Machine-learning estimates, not calculations

compound; symmetry; system; theory; remark; result
wurtzite GaN; P63mc; one Cu atom in an interstitial position adjacent to Cd at a site normally held by Ga; ML-estimated HSE06; shallow levels aren't counted; transition level for +1/0 relative to the VBM 1.15 eV
InGaZnO4; P2/m; Cd_Ga-Ta_In pair, an ordered alloy; ML-HSE06; shallow levels aren't counted; ε(+2/+1) − E_V 0.12 eV
beta-Si3N4; P63/m; Ba on the Si site paired with an O atom occupying a N site; ML-predicted HSE06; -; pair binding energy at total charge -3 0.39 eV
β-Ga2O3; -; Ca_Ga substitution paired with Si in place of one Ga atom; ML-predicted HSE06; shallow levels aren't counted; energy of the +1/0 transition above the valence band top 0.53 eV
GaAs; F-43m; interstitial W diffusion, zinc-blende, charge +2; estimated r2SCAN; -; rate-limiting migration barrier 1.32 eV
anatase TiO2; -; 1NN complex of W at a site normally held by Ti with Al occupying one Ti site; surrogate HSE06; -; binding energy (positive if they attract) (Al_Ti(0) + W_Ti(+2) → Al_Ti–W_Ti(+2)) 0.15 eV
bulk 2H-MoS2; -; P on S's site next to Zn on Mo's site; ML-predicted HSE06; -; binding energy (positive if they attract) (between neutral defects) 1.12 eV
rock-salt MgO; -; N on O's site next to interstitial Cr; ML-HSE06; shallow levels aren't counted; position of the +3/+2 level above the VBM 0.73 eV